Estimates, from a fitted model

Update: Gd₀.₁Y₀.₉VO₄ ML-estimated thermal conductivity is 8.2 W/(m K).
In Cs₀.₆Rb₂.₄SbS₄, ML-estimated total thermal conductivity is 0.0144 W/(cm K).
Property summary for Ca₅Ga₂C₆: ML-estimated thermal conductivity, 8.4 W/(m K).
Right, the ML-estimated room-temperature thermal conductivity of Sr₉Tm₂CuSi₃O₇ is 1.71 W/(m K).
For comparison, TeS has an ML-estimated thermal conductivity of 1.65 W/mK.
Caption: Ca₅Al₂Ge₆ unit cell. ML-estimated total thermal conductivity: 0.098 W/(cm K).